Surrogate-model predictions

P63/mmc Mg(0001)/Fm-3m Cs2SnCl6(111) was studied in ML-predicted r2SCAN+rVV10 (remark: this method failed a lab check: work of separation), where its separation work equals 1 J m⁻².

the Au(111)/SrO(110) interface was studied in ML-predicted r2SCAN+rVV10 (remark: this method failed a lab check: a work of adhesion's change between two substrates), where its ideal work of separation (W_sep) equals 1.1 J m⁻².

Within ML-predicted r2SCAN+rVV10, P63/mmc La(0001) on R-3m Th3N4(0001) (remark: this method failed a lab check: work of separation) is found to have a separation work of 2 J m⁻².

Within ML-predicted r2SCAN+rVV10, Im-3m Cs(110) on P4/nmm BiOI(001) (remark: this method failed a lab check: work of separation) is found to have a separation work of 0.7 J m⁻².

Pm-3n V3Sb(100)/P4132 Ta3Al2C(100) was studied in ML-predicted r2SCAN+rVV10, where its separation work equals 4.6 J m⁻².

Within ML-predicted r2SCAN+rVV10, Im-3m Mo(110)/Fm-3m Tl2PtCl6(110) (remark: this method failed a lab check: work of separation) is found to have a separation work of 1.9 J m⁻².

Fm-3m Co2MnSi(110) on Cmcm YGe(111) was studied in ML-predicted r2SCAN+rVV10, where its separation work equals 2.6 J m⁻².

Within ML-predicted r2SCAN+rVV10, R-3c ZnCO3(10-14)/Cmcm CaPtO3(010) is found to have a separation work of 1.2 J m⁻².

P63/mmc Co(0001)/R-3m Ba3P2O8(0001) was studied in ML-predicted r2SCAN+rVV10 (remark: this method failed a lab check: work of separation), where its separation work equals 0.4 J m⁻².

P63/mmc Ti3Al(0001)/P2/c Lu2WO6(100) was studied in ML-predicted r2SCAN+rVV10 (remark: this method failed a lab check: work of separation), where its separation work equals 1.8 J m⁻².

P4/nmm AgLaOS(102)/I-42d CdSnAs2(100) was studied in ML-predicted r2SCAN+rVV10, where its separation work equals 0.6 J m⁻².

P63/mcm Zr5Al3C(10-10)/Cmcm NiB(010) was studied in ML-predicted r2SCAN+rVV10, where its separation work equals 3.3 J m⁻².

P4/nmm PrOCl(001) on Fm-3m LiCl(100) was studied in ML-predicted r2SCAN+rVV10, where its separation work equals 0.2 J m⁻².

Im-3m Ta(100)/R-3c Al6Ge5(11-20) was studied in ML-predicted r2SCAN+rVV10 (remark: this method failed a lab check: work of separation), where its separation work equals 3.9 J m⁻².

Within ML-predicted r2SCAN+rVV10, Cmce Ga(001)/Pnma CuSbS2(001) (remark: this method failed a lab check: work of separation) is found to have a separation work of 0.6 J m⁻².

Within ML-predicted r2SCAN+rVV10, the Ir(001)/La2SiO5(−101) interface (remark: this method failed a lab check: a work of adhesion's change between two substrates) is found to have an ideal work of separation (W_sep) of 1.3 J m⁻².

P6/mmm NbAu2(11-20) on Fm-3m Ir(110) was studied in ML-predicted r2SCAN+rVV10, where its separation work equals 4.7 J m⁻².

Within ML-predicted r2SCAN+rVV10, Fm-3m CaO(100)/Pm-3m K3OI(100) is found to have a separation work of 0.5 J m⁻².

P-3m1 ThCu2P2(10-11)/P-3m1 MgCl2(0001) was studied in ML-predicted r2SCAN+rVV10, where its separation work equals 0.3 J m⁻².

the Nb(110)/YSi(111) interface was studied in ML-predicted r2SCAN+rVV10 (remark: this method has passed no lab check, and failed one on pairs that react), where its ideal work of separation (W_sep) equals 2.9 J m⁻².

Within ML-predicted r2SCAN+rVV10, P63/mcm Ta5N6(10-10)/I-4 Ti3Ge(110) is found to have a separation work of 4.1 J m⁻².

Within ML-predicted r2SCAN+rVV10, Fm-3m Pt(100)/Pn-3m Cu2O(110) (remark: this method failed a lab check: work of separation) is found to have a separation work of 2.5 J m⁻².

Within ML-predicted r2SCAN+rVV10, I4/mcm Cr5B3(112)/P63/mcm Ti5Si3(0001) is found to have a separation work of 4.5 J m⁻².

Within ML-predicted r2SCAN+rVV10, P6/mmm ScB2(11-20)/I4/mcm Co2B(211) is found to have a separation work of 4.2 J m⁻².